Estimated by a model fitted to DFT

estimated r2SCAN+rVV10 predicts that P-6m2 ZrTe(11-20) on P63/mmc Pt2Si3(0001) has a work of interfacial separation of 1.96 J/m².
estimated r2SCAN+rVV10 gives rutile iridium oxide (100)/tin selenide (100) (Pnma) (remark: this method failed a lab check: work of separation) a work of interfacial separation of 1.59 J/m².
estimated r2SCAN+rVV10 gives P63/mmc C(0001) on R-3m Sr2NBr(10-11) (remark: this method failed a lab check: work of separation) a work of interfacial separation of 0.32 J/m².
estimated r2SCAN+rVV10 gives cubic lanthanum tristannide (110)/cubic zinc gallate (110) (remark: this method failed a lab check: work of separation) a work of interfacial separation of 1.5 J/m².
estimated r2SCAN+rVV10 gives cubic SiC2N4(111)/cubic K2Pt(111) a work of interfacial separation of 1.23 J/m².
estimated r2SCAN+rVV10 predicts that cubic TiIr3(100)/tetragonal Ti3Ge(110) has a work of interfacial separation of 4.96 J/m².
estimated r2SCAN+rVV10 predicts that bcc vanadium(100)/tetragonal Nb3B2(100) has a work of interfacial separation of 5.13 J/m².
estimated r2SCAN+rVV10 gives P-3m1 HfTe2(0001) on P-1 HfZrO4(101) [baddeleyite (-101)] (remark: this method failed a lab check: work of separation) a work of interfacial separation of 0.43 J/m².